Throughout this document, values are a machine-learned model's estimates of what the named functional would produce, not calculations or measurements. Some random noise has been added.

The ML-predicted r2SCAN prediction for the work of adhesion (energy per area to part the interface into relaxed surfaces, leaving the impurity where the energy is lower) of CrB-type VB(111) covered first with 8.0e14 atoms/cm² of B and then with In(101) (remark: not checked against measurements) is about 1.51 J/m2.
For the interface between Ru(0001) and YVO4(110) (zircon structure) containing an amount of N equivalent to 0.12 ML (remark: this method failed a lab check: a work of adhesion's change between two substrates), we find the ML-predicted r2SCAN+rVV10 work of separation (relaxed, with the impurity staying on whichever surface gives the lower energy) to be 1.2 J/m².
System: an interface holding an amount of O equivalent to 1/3 ML between Al(111) and B-ended ZrB2(0001) (aluminium diboride structure) (remark: not checked against measurements); functional: ML-predicted r2SCAN; relaxed separation work: about 1.91 J/m2.
We consider the NiAl(110)/ZrC(001) (rock salt structure) boundary decorated with H impurities at 2.3e14 cm⁻² (remark: this method has passed no lab check, and failed one on pairs that react), for which the ML-predicted r2SCAN+rVV10 work of separation is about 2.0 J/m².
For reference, the ML-predicted r2SCAN film-substrate work of separation (including relaxation, with the impurity remaining on the surface where it is more stable) for the Au(111)/NbN(001) (rock salt structure) stack with Si at a dose of 1.2e15 cm^-2 between the layers (remark: not checked against measurements) is 1.16 J/m2.
The predicted relaxed work of adhesion for Ir(111) in contact with In2O3(0001) (corundum structure) across an interface containing 5.1 atoms/nm² of O (remark: this method failed a lab check: a work of adhesion's change between two substrates), using ML-predicted r2SCAN+rVV10, is 0.6 J/m2.
Applied to an overlayer of Cu(111) on fluorite-type SrF2(110) with an amount of Mg equivalent to 0.56 ML at the buried interface (remark: this method failed a lab check: a work of adhesion's change between two substrates), ML-predicted r2SCAN+rVV10 gives the relaxed interfacial work of separation as 0.7 J/m².
For the separation energy per unit area (after relaxation, impurity kept on the side that minimizes the energy) of Ta(110) bonded to Fe2P-type Pd2Si(10-11) with S at a dose of 3.5e14 cm^-2 in between (remark: not checked against measurements), ML-predicted r2SCAN yields 1.5 J/m².
The predicted interfacial work of separation for the Ag(001)-on-RuB2(110) (ruthenium diboride structure) interface carrying 3.8 atoms/nm² of C (remark: this method has passed no lab check, and failed one on pairs that react), using ML-predicted r2SCAN+rVV10, is 2.1 J/m2.
The ML-predicted r2SCAN+rVV10 prediction for the interfacial work of separation of an overlayer of Au(111) on WB(112) (α-MoB structure) with S at 0.56 monolayer coverage at the buried interface (remark: this method has passed no lab check, and failed one on pairs that react) is about 0.3 J/m2.
For an interface holding F at 5.8 atoms per nm² between Rh(111) and α-silicon nitride-type Si3N4(0001) (remark: not checked against measurements), the interfacial work of separation at the ML-predicted r2SCAN level of theory is 0.1 J/m².
Here the relaxed work of adhesion for Cu(001)/anti-anatase-type Mo2N(001) with Mg at a coverage of 0.62 ML between film and substrate (remark: not checked against measurements) is given by ML-predicted r2SCAN as 2.1 J/m².
The ML-predicted r2SCAN functional places the relaxed separation energy per unit area for a layer of In(101) on a substrate of ZrO2(001) (baddeleyite structure) with B at a coverage of 1.20 ML sandwiched between them (remark: not checked against measurements) at 1.0 J/m2.
